Machine-learning estimates, not calculations

compound; theory; remark; result
film of Nb2Se (001) on NbP (001); ML-predicted r²SCAN+rVV10; -; work of interfacial separation 3.14 J m-2
P63/mmc Os(10-10) on Im-3m Ta(110); ML-predicted r²SCAN+rVV10; -; work of interfacial separation 6.6 J m-2
Ag (111) in contact with NaTaO3 (120); ML-predicted r²SCAN+rVV10; this method failed a lab check: a work of adhesion's change between two substrates; work of separation (WoS) 0.51 J m-2
film of LaZn5 (10-10) on Si (111); ML-predicted r²SCAN+rVV10; this method failed a lab check: work of separation; work of interfacial separation 2.73 J m-2
film of ZnTe (100) on CsF (100); ML-predicted r²SCAN+rVV10; -; work of interfacial separation 0.52 J m-2
P6/mmm BaAg5(10-10) on P63/mmc BaAgP(10-10); ML-predicted r²SCAN+rVV10; this method failed a lab check: work of separation; work of interfacial separation 0.93 J m-2
film of TiSe2 (0001) on IrSi (101); ML-predicted r²SCAN+rVV10; -; work of interfacial separation 0.78 J m-2
film of GaO2H (100) on PbCl2 (100); ML-predicted r²SCAN+rVV10; -; work of interfacial separation 0.43 J m-2
film of Sb2Te3 (0001) on trigonal GeO2 (10-10); ML-predicted r²SCAN+rVV10; -; work of interfacial separation 0.56 J m-2
film of trigonal La2O3 (01-11) on Ca2Ge (001); ML-predicted r²SCAN+rVV10; -; work of interfacial separation 0.86 J m-2
CuPd (110) in contact with MgGa2O4 (001); ML-predicted r²SCAN+rVV10; this method failed a lab check: a work of adhesion's change between two substrates; work of separation (WoS) 1.03 J m-2
film of MnPS3 (001) on YAlO3 (110); ML-predicted r²SCAN+rVV10; -; work of interfacial separation 0.37 J m-2
Pm-3m TbMg(110) on R3m NiS(02-21); ML-predicted r²SCAN+rVV10; -; work of interfacial separation 3.07 J m-2
film of SrPd5 (11-21) on Nb5N6 (0001); ML-predicted r²SCAN+rVV10; -; work of interfacial separation 2.78 J m-2
film of Cr2AlC (0001) on TaNi3 (001); ML-predicted r²SCAN+rVV10; -; work of interfacial separation 5.27 J m-2
film of NbP (001) on Cr3Si (100); ML-predicted r²SCAN+rVV10; -; work of interfacial separation 4.45 J m-2